Estimates, from a fitted model

Columns: ML-estimated electron effective mass [m0]; ML-estimated melting point T_m [kelvin]; ML-estimated formation enthalpy [eV/atom]; ML-estimated Debye θ [K]
ScTeCl 0.93, 1340, -1.8, 220
SbTeCl (P3m1) 0.245, 663, -0.46, 160
Al<sub>0.4</sub>In<sub>0.6</sub>N 0.197, 1931, -0.68, 510
Cd1.15In1.7Sn0.12Ru0.03O4 0.225, 1794, -1.7, 360
C<sub>2</sub>CaCdGe<sub>2</sub>Sn 0.318, 1015, 0.07, 270
chalcopyrite MgP<sub>2</sub>Sn 0.170, 1187, -0.42, 340
Al3InSb4 0.224, 1088, -0.22, 270
Nb<sub>0.04</sub>Ta<sub>0.96</sub>S<sub>3</sub> 0.70, 1418, -1.0, 250